# Learned estimates of DFT results for materials that may not exist

* LaAl3Cu3Si2Pt7 in R-3m: ML-r2SCAN universal anisotropic index 0.6
* Y$_3$TaCoGe$_2$Pt$_7$ in P2/m: ML-r2SCAN universal anisotropic index 0.4
* Ac2GaCuO5 in Pm-3m: ML-r2SCAN universal anisotropic index 0.3
* YIn5(BO3)6 in P-3: ML-r2SCAN+U universal anisotropic index 0.4
* AmH6Ir in R-3m, no. 166: ML-r2SCAN universal anisotropic index 0.7
* Ru$_2$ZnTe in Fm$\bar{3}$m: ML-r2SCAN universal anisotropic index 0.6
* BaRhIn$_2$ in I4/mmm: ML-r2SCAN universal anisotropic index 1.4
* CaLa2GaCo2Cu5 in I-4m2: ML-r2SCAN universal anisotropic index 1.1
* Al$_3$AsS$_3$ in Cm: ML-r2SCAN+rVV10 universal anisotropic index 1.2
* EuPt2 in Fd-3m: ML-r2SCAN universal anisotropic index 0.17
* Sr12Al21In10Ag3 in P-421m: ML-r2SCAN universal anisotropic index 0.11
* LuMnBiO$_5$ in Pbam: ML-r2SCAN+U universal anisotropic index 0.24
* BaMg$_3$Nb$_2$ in C2/m: ML-r2SCAN universal anisotropic index 1.6
* ZrNiSi in Pnma: ML-r2SCAN universal anisotropic index 0.19
* Zr$_6$NiSn$_2$F$_{10}$ in P222: ML-r2SCAN universal anisotropic index 0.7
* RhB$_2$C$_2$ in P4/mbm: ML-r2SCAN universal anisotropic index 1.6